Rough figures, taken from calculations and perturbed at random.

If approximate r2SCAN is used for a complex of a Lu dopant on a Hf site and a N dopant on an O site in monoclinic HfO2, the resulting lowest energy found at a separation of 4.24 Å relative to the nearest-neighbor pair (charge state -2) is about -0.24 eV.
As for the zirconium monosilicide–silicon(001) interface, with Te segregated at the interface (remark: this method failed its lab check), the Schottky barrier to the conduction band with approximate r2SCAN with HSE06 band edges comes out at about 0.64 eV.
Property: Q_d; system: migration of the Zr_Au–Vac_Au pair in fcc Au; approximate r2SCAN value: 1.70 eV.
For Ga in place of Ge or Si at the interface of Si0.5Ge0.5 on Si(110) (0.6×10¹⁴ per cm²) (remark: the alloy is an ordered stand-in), the interface segregation energy E_seg with respect to bulk Si at the approximate r2SCAN level of theory is -0.22 eV.
Next is interstitial In (In_i) diffusion in zinc-blende GaSb (+1 charge state), where approximate HSE06 puts the E_m (3D) at 1.96 eV.
Within the approximate PBE0 approximation, the complex binding energy for (B_Al–Li_Al)[−] formed from B_Al[0] + Li_Al[−] (> 0 is attractive) for a complex of a B dopant on an Al site and a Li dopant on an Al site in wurtzite AlN takes the value 0.39 eV.
For Ta(110) on Ni2Si(100) (Co2Si structure) (remark: this method failed its lab check), we find the approximate r2SCAN+rVV10 reversible work per unit area to separate the interface into two free surfaces to be about 4.68 J m⁻².
